formula  symmetry  theory  predicted band gap [eV]
Ca(IO3)2  Pca21  ML-r²SCAN+rVV10  3.9